A machine-learned model estimated all of the following values to approximate the stated functional; they are not calculations or measurements. Some random noise has been added.

System: the 1NN complex of interstitial Zr with N at an interstitial site in SiGe (F-43m); functional: ML-predicted HSE06; neutral complex binding energy: 2.10 eV.
Entry for the nearest-neighbour pair of an interstitial Hf atom and Be on the Ge sublattice in Ge (Fd-3m): ML-predicted HSE06 pair binding energy (energy of the isolated neutral defects minus that of the neutral pair) = 2.0 eV.
For a system consisting of the Fe_Si substitutional defect and the Na_i defect on neighbouring sites in Si (Fd-3m), the ML-predicted HSE06 binding energy (neutral pair relative to its separate neutral parts, positive if bound) is 1.5 eV.
The neutral complex binding energy for the first-neighbour pair formed by Br on the Si sublattice and one vanadium atom in place of a host Si atom in SiGe (F-43m), according to ML-predicted HSE06, is 1.3 eV.
The ML-predicted HSE06 prediction for the total cluster binding energy of a complex of one vacancy and one Zn and three Si on adjoining lattice sites in germanium (remark: all defects neutral) is 1.2 eV.
We report the ML-predicted HSE06 neutral-pair binding energy (positive when the pair is more stable than its separate neutral parts) for the nearest-neighbour pair of Cu on the Ge sublattice and the Ni interstitial in SiGe, ordered as zinc blende (the real alloy is random) as 1.7 eV.
With ML-predicted HSE06, the binding energy (cost of moving the two defects far apart, all species neutral) for Ni occupying one Ge site paired with a single In atom replacing Si at nearest-neighbour distance in SiGe is about 0.1 eV.
In ML-predicted HSE06, the capture energy (drop in energy on adding one neutral interstitial to the neutral cluster) associated with the S interstitial bound to a dopant-vacancy complex of composition Ge3V in silicon is 5.02 eV.
Here the trapping energy (energy released when the neutral cluster binds one more neutral interstitial) for the complex formed when interstitial Cl joins the S2V complex in germanium is given by ML-predicted HSE06 as 2.8 eV.
Result for the B-on-Si substitution next to one Ni atom in an interstitial position in Si, ML-predicted HSE06 level, pair dissociation energy (energy needed to split the neutral pair into isolated neutral defects): 1.1 eV.
According to ML-predicted HSE06, the defect binding energy (pair and separate parts all uncharged, positive means bound) for a pair of adjacent defects in Si (Fd-3m) comprising In at a site normally held by Si and a single B interstitial equals about 2.1 eV.
The defect binding energy (pair and separate parts all uncharged, positive means bound) for interstitial Ni next to an interstitial Cu atom in SiGe, ordered as zinc blende (the real alloy is random), according to ML-predicted HSE06, is about 0.9 eV.
The ML-predicted HSE06 value of the neutral-interstitial binding energy for one Fe atom in an interstitial position attached to the vacancy-centred Zn4V cluster in Si is about 1.9 eV.
Question: For the nearest-neighbour configuration of a single Sn atom replacing Si and the Na_i defect in SiGe, what is the pair binding energy (energy of the isolated neutral defects minus that of the neutral pair) in ML-predicted HSE06? Answer: 0.2 eV.
